compound & symmetry & theory & light transmittance τ_v of a 10 nm layer [%] \\
\hline
tetragonal Tl₂IrIn₈ & P4/mmm & ML-r²SCAN & 16.1 \\
tetragonal CrAuAl & P4₂/mmc & ML-r²SCAN & 22.9 \\
orthorhombic ordered ZrAl₂.₅In₂.₅Ni₆ & Immm & ML-r²SCAN & 29.0 \\
monoclinic Sr₂Pd₃Ga₂ & C2/m & ML-r²SCAN & 42.4 \\
Sr2ZnCd7 & P-4m2 & ML-r²SCAN & 39.8 \\
monoclinic Ba₂Pd₆AuBi & C2/m & ML-r²SCAN & 25.1 \\
tetragonal CrGa₇SnPt & I4/mmm & ML-r²SCAN & 13.5 \\
YBe4AlInAu & R-3m & ML-r²SCAN & 19.6 \\
monoclinic YMgAu₆ & C2/m & ML-r²SCAN & 34.1 \\
tetragonal Ca₂Cu₄SnAs₃ & P4̄m2 & ML-r²SCAN & 39.2 \\
orthorhombic Cr₂Ni₆Rh & Fmmm & ML-r²SCAN & 15.6 \\
monoclinic Sc₄Pd₅Ag₂ & P2/m & ML-r²SCAN & 36.6 \\
rhombohedral Mg₂Ni₃Cu & R3̄m & ML-r²SCAN & 30.8 \\
tetragonal Mg₃Ag₄ & I4/mmm & ML-r²SCAN & 28.4 \\
rhombohedral Sr₃Hf₂ZrSc₈Pt₉ & R3̄m & ML-r²SCAN & 35.9 \\
tetragonal Sr₂Pd₄RuGe₃ & P4̄m2 & ML-r²SCAN & 33.9 \\
trigonal SrScLa₂Sn₄ & P3m1 & ML-r²SCAN & 28.0 \\
orthorhombic SnZn₃Al₂ & Cmcm & ML-r²SCAN & 9.4 \\
monoclinic La₄RuSb & C2/c & ML-r²SCAN & 27.1 \\
monoclinic MnRh₁₆Pt₇ & Cm & ML-r²SCAN & 11.8 \\
rhombohedral LaPt₄Cu & R3̄ & ML-r²SCAN & 19.5 \\
orthorhombic La₃Ag₂Al₉ & Immm & ML-r²SCAN & 16.6 \\
tetragonal Hf₁₄Ti₃Al₁₄Si₉ & I4̄m2 & ML-r²SCAN & 21.4 \\
tetragonal Pd₅BiSe₂ & I4/mmm & ML-r²SCAN+rVV10 & 21.5 \\
hexagonal MnAl₈GaPd₇Pb₇ & P6̄2m & ML-r²SCAN & 18.3 \\
orthorhombic YZnMn₂ & Amm2 & ML-r²SCAN & 27.8 \\
IrZn2Rh & P63/mmc & ML-r²SCAN & 22.1 \\
cubic ZnBi₃B & Pm3̄m & ML-r²SCAN & 20.1 \\
cubic Ta₄SN₃ & Pm3̄m & ML-r²SCAN & 21.5 \\
tetragonal TiNiPd & P4mm & ML-r²SCAN & 19.0 \\
orthorhombic Y₄NiTe₃ & Cmmm & ML-r²SCAN+rVV10 & 49.1 \\
Nb2Ru & I4/mmm & ML-r²SCAN & 11.8 \\